Surrogate-model predictions for possibly hypothetical materials (not first-principles results)

Compound, Symmetry, System, Theory, Remark, Result
"SrHf₀.₅Ti₀.₅O₃/NaNb₀.₇₅Sb₀.₂₅O₃ heterostructure, strained to PbZrO₃ (001)", -, -, an ML model of a dielectric-dependent hybrid+SOC, this method failed a lab check, conduction band step from SrHf₀.₅Ti₀.₅O₃ to NaNb₀.₇₅Sb₀.₂₅O₃ -1.26 eV
tetragonal Sr₂CaMoO₆, I4/m, F(O) center, ML-DD-RSH-CAM, further charges may be stable, transition level ε(+/0) measured from the VBM 3.85 eV
monoclinic FeCoSi (010) surface, C2/m, -, ML-r2SCAN meta-GGA, -, WF 4.81 eV
hexagonal BaSi₄O₉, P6̄c2, "Fe(Si) center, under the most favorable growth conditions for the defect", ML-r²SCAN with HSE06 band edges, further charges may be stable, formation energy with the Fermi level at midgap 0.59 eV
IrAs2, Pa-3, -, ML-r2SCAN meta-GGA, -, modulus of elasticity in shear 94 GPa
orthorhombic CdGaF₅·2H₂O, Imma, -, ML-HSE06 hybrid DFT, -, ε_inf 2.16
tetragonal Ni₂IrTe₆ (110) surface, I4/m, -, ML-r²SCAN+rVV10, -, WF 4.83 eV
monoclinic C₁₈H₁₀Br₂N₂O₂W, C2/c, -, ML-r²SCAN+rVV10, -, CBM effective mass 6.1 mₑ